Task: estimate the ML-r2SCAN+rVV10 result for P63/mmc C(0001)/Fd-3m TiW(111) [bcc (111)] (remark: this method failed a lab check).
Answer: work of separation W_sep 1.6 J m⁻²

Q: What does ML-r2SCAN+rVV10 give for Pm-3m Cu3Au(111)/P6/mmm LaCu2(10-10) (remark: this method failed a lab check)?
A: The work of separation W_sep is 2.9 J m⁻².

Task: estimate the ML-r2SCAN+rVV10 result for Fm-3m Th(100) on Pmn21 Ag3PS4(010) (remark: this method failed a lab check).
Answer: work of separation W_sep 2.9 J m⁻²

Q: What does ML-r2SCAN+rVV10 give for I-43d Y2C3(110) on Pnma LaYO3(100), fit 2 (remark: this method failed a lab check)?
A: The work of separation W_sep is 1.7 J m⁻².

Task: estimate the ML-r2SCAN+rVV10 result for Pnma TiSi(110) on P-62m CaP(10-10) (remark: this method failed a lab check).
Answer: work of separation W_sep 1.8 J m⁻²

Q: What does ML-r2SCAN+rVV10 give for Pnnm NiSb2(101) on Pbam PbZrO3(001) (remark: this method failed a lab check)?
A: The work of separation W_sep is 0.7 J m⁻².

Q: What does ML-r2SCAN+rVV10 give for P4/mmm MnPt(001)/I-42d AgAlSe2(101) (remark: this method failed a lab check)?
A: The work of separation W_sep is 1.8 J m⁻².

Q: What does ML-r2SCAN+rVV10 give for P63/mmc Sc2O2S(0001)/I4/mmm Gd2BiO2(001) (remark: this method failed a lab check)?
A: The work of separation W_sep is 1.5 J m⁻².